Machine-learning estimates, not calculations

formula; method; remark; work of separation [J/m²]
GdSb(100) [Fm-3m]/Co2FeAl(100) [Fm-3m] interface; surrogate r2SCAN+rVV10; -; 2.6
Fe(111) [Im-3m]/KH(110) [Fm-3m] interface; surrogate r2SCAN+rVV10; this method failed a lab check: work of separation; 1
InF3(01-12) [R-3c]/Ba2CaWO6(101) [I4/m] interface; surrogate r2SCAN+rVV10; -; 0.8
Al2O3(01-12) [R-3c]/Ag2BaGeS4(110) [I-42m] interface; surrogate r2SCAN+rVV10; -; 0.7
Cu2GeTe3(010) [Imm2]/Fe(110) [Im-3m] interface; surrogate r2SCAN+rVV10; -; 1.9
CoAl(110) [Pm-3m]/W5Si3(110) [I4/mcm] interface; surrogate r2SCAN+rVV10; -; 4.2
AuZn(111) [Pm-3m]/Ti3AlC(111) [Pm-3m] interface; surrogate r2SCAN+rVV10; -; 3.2
LuTaO4(010) [P2/c]/CdSe(11-20) [P63mc] interface; surrogate r2SCAN+rVV10; -; 0.6
ZrB2(0001) [P6/mmm]/SiC2N4(111) [Pn-3m] interface; surrogate r2SCAN+rVV10; this method failed a lab check: work of separation; 2.5
R-3m Bi(01-12) on Pm-3m Ti3AlC(100); surrogate r2SCAN+rVV10; -; 1.8
Sn2S3(101) [Pnma]/Li2Se(111) [Fm-3m] interface; surrogate r2SCAN+rVV10; -; 0.2
LaMg2(111) [Fd-3m]/Ba4Ta2O9(0001) [P63/m] interface; surrogate r2SCAN+rVV10; this method failed a lab check: work of separation; 1
Li3Sb(110) [Fm-3m]/ZnF2(100) [P42/mnm] interface; surrogate r2SCAN+rVV10; -; 1.4
MnO2(101) [P42/mnm]/BaTe3(100) [P-421m] interface; surrogate r2SCAN+rVV10; -; 0.8
Pd13Te3(100) [Fd-3m]/Ba2ZrO4(001) [I4/mmm] interface; surrogate r2SCAN+rVV10; this method failed a lab check: work of separation; 1.1
In4Se3(010) [Pnnm]/GaSb(100) [F-43m] interface; surrogate r2SCAN+rVV10; -; 0.3
P-421c Pd4S(100) on R-3c Ga2O3(0001); surrogate r2SCAN+rVV10; this method failed a lab check: work of separation; 1.5
Ta2Se(001) [P4/nmm]/NbO(100) [Pm-3m] interface; surrogate r2SCAN+rVV10; -; 1.4
HfH2(101) [I4/mmm]/Bi2MoO6(100) [Pca21] interface; surrogate r2SCAN+rVV10; this method failed a lab check: work of separation; 1.4
P4/mmm FePt(001) on Pnma SrNbO3(010); surrogate r2SCAN+rVV10; -; 3.1
Cu(111) [Fm-3m]/Cs2GeF6(110) [Fm-3m] interface; surrogate r2SCAN+rVV10; this method failed a lab check: work of separation; 0.3
RuAl(111) [Pm-3m]/Y4C5(010) [Pbam] interface; surrogate r2SCAN+rVV10; -; 4.4
Ca(110) [Fm-3m]/SnWO4(010) [Pnna] interface; surrogate r2SCAN+rVV10; this method failed a lab check: work of separation; 2.6
Pt(001) bonded to lithiophosphate-structured Li3PO4(010); surrogate r2SCAN+rVV10; this method failed a lab check: a work of adhesion's change between two substrates; 0.8
W(110) bonded to wurtzite-structured AlN(11−20); surrogate r2SCAN+rVV10; this method failed its lab check; 2.6
Pm-3m HfRu(110) on Pm-3m Ni3Si(110); surrogate r2SCAN+rVV10; -; 4.5
AgMg(110) bonded to rutile-structured RuO2(100); surrogate r2SCAN+rVV10; this method has passed no lab check, and failed one on pairs that react; 2.5
AlB2(10-11) [P6/mmm]/Ta(100) [Im-3m] interface; surrogate r2SCAN+rVV10; -; 3.9
ZrRh3(100) [Pm-3m]/Ni3Si(100) [Pm-3m] interface; surrogate r2SCAN+rVV10; -; 4.9
ZrRh3(111) [Pm-3m]/Nb(110) [Im-3m] interface; surrogate r2SCAN+rVV10; -; 4.8
Ti5Si3(10-10) [P63/mcm]/ZnSe2(110) [Pa-3] interface; surrogate r2SCAN+rVV10; this method failed a lab check: work of separation; 3.2
Sb(01-15) [R-3m]/KLaO2(0001) [R-3m] interface; surrogate r2SCAN+rVV10; this method failed a lab check: work of separation; 0.3